## Li2GaGe (P21)
ML-r2SCAN meta-GGA results
predicted electronic band gap: 0.00 eV

## C15H17FN2O2 (P-1)
ML-r2SCAN+rVV10 results
electron band mass: 7.1 m₀

## ICl (Cmcm)
ML-r2SCAN+rVV10 results
remark: without LO-TO splitting
highest phonon wavenumber at q = 0 (without LO–TO splitting): 240 cm-1

## V9CuSiP6Rh4 (P-62m), (20-21)-oriented surface
ML-r2SCAN meta-GGA results
workfunction: 4.38 eV

## cuprite (Cu2O), carbon substitutional on oxygen
ML-HSE06 hybrid DFT results
remark: further charges may be stable
(0/1-) charge transition level above the VBM: 1.05 eV

## Zr (P63/mmc), dilute Si solute
ML-r2SCAN meta-GGA results
heat of solution ΔH_sol from the pure element: -0.98 eV

## Ti2NiZn (Pmma)
ML-DFT (PBEsol) results
bulk modulus K: 144 GPa

## Ni2NbSn (Cmcm), (010)-oriented surface
ML-RPBE results
OH adsorption energy (RPBE): 0.11 eV

## tantalum lanthanum aluminum oxide glass (Ta0.52La0.26Al0.22O2.02)
ML-r2SCAN+rVV10 results
remark: a learned potential made the glass
density: 6.77 g/cc

## SrSnO3/LaGa0.25Sc0.75O3 on KTaO3(001)
an ML model of a dielectric-dependent hybrid + SOC results
remark: this method failed a lab check
VBO (first layer − the second layer): -0.76 eV

## KTa3Cu2O9 (I4/mmm), interstitial O
ML-r2SCAN with HSE06 band edges results
remark: further charges may be stable
(0/1-) charge transition level above the VBM: 0.85 eV

## SrCdAl (P-62m)
ML-r2SCAN meta-GGA results
bulk modulus K: 41.4 GPa